Wherever a method is named below, the value is a machine-learned estimate of what it would give, not a calculation or measurement. Some random noise has been added.

Q: What is the estimated HSE06 association energy (energy released on pairing, with all species neutral) for a pair of adjacent defects in silicon comprising the Bi_Si substitutional defect and the Ru_i defect? A: 0.3 eV.
Property: incremental binding energy (separate cluster and interstitial minus the combined complex, all neutral); system: the dopant-decorated vacancy AsV in silicon with the B interstitial attached; estimated HSE06 value: about 6.5 eV.
For the binding energy (cost of moving the two defects far apart, all species neutral) of a single Mn interstitial as a nearest neighbour of an interstitial Mo atom in germanium, estimated HSE06 yields about 1.6 eV.
Entry for a vacancy with one Ga and two Sn on neighbouring lattice sites in Ge (Fd-3m) (remark: all defects neutral): estimated HSE06 overall binding energy = about 1.75 eV.
With estimated HSE06, the cumulative binding energy for the vacancy-centred Be2InV cluster in Ge (Fd-3m) (remark: all defects neutral) is 2.53 eV.
Note on the defect in Ge (Fd-3m) made by adding a single Na interstitial to a vacant site bordered by three C in substitutional positions: interstitial binding energy (relative to the existing neutral cluster and a distant neutral interstitial, positive if bound) with estimated HSE06 is 3.7 eV.
The estimated HSE06 result for the interstitial trapping energy of Na at an interstitial site bound to a vacancy with one Te on neighbouring lattice sites in silicon (remark: all defects neutral) is 2.25 eV.
As for the Ge3AlV cluster in Si (Fd-3m) (remark: all defects neutral), the cumulative binding energy with estimated HSE06 comes out at about 3.08 eV.
Evaluating the neutral-interstitial binding energy for the defect in silicon made by adding a single O interstitial to a cluster of one S substituted next to a vacancy with estimated HSE06 gives 2.5 eV.
For reference, the estimated HSE06 pair stabilization energy (energy saved by combining two neutral defects into a neutral complex) for one Se atom in place of a host Ge atom next to Fe on a host lattice site in germanium is 1.9 eV.
The neutral binding energy (referenced to the two isolated neutral defects, positive if pairing is favoured) that estimated HSE06 assigns to the first-neighbour pair formed by a substitutional vanadium atom and a single Sr atom replacing Si in Si is 3.3 eV.
The value we adopt for the estimated HSE06 defect-pair binding energy of P on the Si sublattice paired with S substituting for Si at nearest-neighbour distance in SiGe, ordered as zinc blende (the real alloy is random) (remark: all defects neutral) is about 0.81 eV.
